## RaMoON<sub>2</sub> (space group P1)
ML-r2SCAN + SOC results
CB spin splitting: 3 meV

## C<sub>14</sub>H<sub>13</sub>N<sub>5</sub>O<sub>2</sub>Ti (space group P-1)
ML-r2SCAN + SOC results
CB spin splitting: 0 meV

## thallium copper telluride (TlCuTe) (space group C2/m)
ML-r2SCAN + SOC results
CB spin splitting: 0 meV

## BaV<sub>2</sub>O<sub>5</sub>(SeO<sub>3</sub>) (space group Pnma)
ML-r2SCAN + SOC results
CB spin splitting: 0 meV

## cesium gallium zirconium oxide (CsGaZr<sub>2</sub>O<sub>6</sub>) (space group C2/c)
ML-r2SCAN + SOC results
CB spin splitting: 0 meV

## cesium zinc bromide (CsZnBr<sub>3</sub>) (space group Cmc2<sub>1</sub>)
ML-r2SCAN + SOC results
CB spin splitting: 0 meV

## BaMo<sub>2</sub>O<sub>4</sub>(PO<sub>4</sub>)<sub>2</sub> (space group P2<sub>1</sub>/c)
ML-r2SCAN + SOC results
CB spin splitting: 0 meV

## Rb<sub>2</sub>CrH<sub>6</sub>Pb<sub>2</sub>O<sub>10</sub> (space group R-3)
ML-r2SCAN + SOC results
CB spin splitting: 0 meV